Machine-learning estimates for materials that may not exist

[ML-HSE06] Sc4Ga2O9 [P21/c]: high-frequency dielectric constant ε_∞ = 3.68
[ML-HSE06] V2ScO4 [No. 15]: high-frequency dielectric constant ε_∞ = 5.92
[ML-r²SCAN] MgTiAl5P3O18 [No. 156]: clamped-ion permittivity ε_∞ computed with the r2SCAN functional = 2.84
[ML-r²SCAN and r²SCAN+rVV10] Cd4BeTe5 [No. 119]: high-frequency dielectric constant ε_∞ = 7.48
[ML-r²SCAN+U and HSE06] BaBeGaF7 [No. 14]: high-frequency dielectric constant ε_∞ = 2.14
[ML-r²SCAN] TaNbO4 [I41]: clamped-ion permittivity ε_∞ computed with the r2SCAN functional = 10.3
[ML-r²SCAN] Cu2Ti3Nb2O12 [No. 2]: clamped-ion permittivity ε_∞ computed with the r2SCAN functional = 5.64
[ML-r²SCAN and r²SCAN+rVV10] FeZn2(CN)6 [P-3]: high-frequency dielectric constant ε_∞ = 3.10
[ML-HSE06] Ca2P2O7 [No. 12]: high-frequency dielectric constant ε_∞ = 2.54
[ML-HSE06] Cs2NiO2 [No. 139]: high-frequency dielectric constant ε_∞ = 2.97
[ML-r²SCAN and HSE06] Ba3ZrSnTePdO11 [No. 9]: high-frequency dielectric constant ε_∞ = 4.26
[ML-HSE06] RbThF5 [No. 6]: high-frequency dielectric constant ε_∞ = 2.29